# Predictions of a model fitted to DFT (not calculations)

With ML-r2SCAN with HSE06 band edges, we obtain for interstitial H in Ca2Ti3O8 (C2/m) (remark: further charges may be stable) a donor level (+1/0) above E_v of 3.79 eV.